| Crystal | Symmetry | Functional | Predicted VBM–CBM gap [eV] |
|---|---|---|---|
| Sc2ZrGaC | P4/mmm | ML-DFT-r2SCAN | 0.00 |
| GeO | Pbcm | ML-r²SCAN+rVV10 | 2.45 |